Calculated results with some random noise added

HZO (space group #7), (Sc_{Hf} + W_{Hf}) complex, an ordered alloy by approximate HSE06 -> (-2/-1) charge transition level above the VBM 4.42 eV
zincite (zinc(II) oxide), (S_{O} + Sn_{Zn}) complex by approximate HSE06 -> (0/+2) charge transition level above the VBM 2.89 eV
α-aluminium oxide (space group #167), (Y_{Al} + Y_{Al}) complex by approximate HSE06 -> (+1/+2) charge transition level above the VBM 0.19 eV
monoclinic ZrO2 (space group P21/c), Mg on Zr's site next to N on O's site by approximate HSE06 (remark: Mg_Zr–N_O(+5) has rearranged away from the named sites; Mg_Zr–N_O(+5) may not be converged) -> (+3/+5) charge transition level above the VBM 0.92 eV
wurtzite AlN (space group P63mc), Mg on Al's site next to interstitial H by approximate HSE06 -> (0/+1) charge transition level above the VBM 0.24 eV
polar orthorhombic hafnium dioxide (space group #29), (Ti_{Hf} + O_{i}) complex by approximate HSE06 -> (-4/-3) charge transition level above the VBM 6.16 eV
silicon-I, (In_{Si} + Sn_{Si}) complex by approximate HSE06 (remark: at or just beyond a band edge in HSE06) -> (0/+1) charge transition level above the VBM -0.41 eV